formula, symmetry, case, theory, result
Rh6 Sr1 Zn5, F-43m, -, ML-r2SCAN, imaginary part of the dielectric constant due to interband transitions at 1 eV 30.4
B4 La2 Pd2 Si3, Fmmm, -, ML-r2SCAN, reflectance at 450 nm 43.7 %
Ba1 In2 Mg1 V1, I-4m2, -, ML-r2SCAN, dip reflectance 44.1 %
Ca1 F1 Li1 O4 S1, P-1, temp. 300 K, ML-r²SCAN+U, median phonon mean free path for heat conduction 9.6 nm